Estimates, from a fitted model

compound | ML-estimated volume per atom [Å³/atom]
Tb3NbBr3: 27.6
Ba2SiSb4S10: 25.9
Sr2Li3Si6N6S6F: 15.59
MnH8C5Br3OF: 13.74
InTlO2: 15.90
KSn2Cl6C2As2O10: 19.69
Cu2Sb5Eu5O: 26.9
EuNiMo2O8 (space group Pbca, No. 61): 14.68
ordered Mg0.5Cd0.5Se: 27.0
K2ZnRuC6N6: 17.60
HoAgSe2: 24.7
KBe2FeO3F2: 12.45
AlI0.03Cl2.97: 23.0
Na2Sr2B3PO10: 12.00
Nd3Al5O12: 11.36
H9W3Br3Cl4O4: 16.66
Sr3FeCO3F7: 13.45
ZrAs2O6: 14.76
Co4LaSb: 15.84
Na3AlMo2(AsO7)2: 13.32
V0.9Nb2.1O5: 11.47
Fe2P4Sr3O16 (space group P21/c, No. 14): 12.87
Mg0.82Al0.081Ga0.324Si0.775O3: 10.08
Mn2Zn3P10S30 (space group P2/c, No. 13): 23.4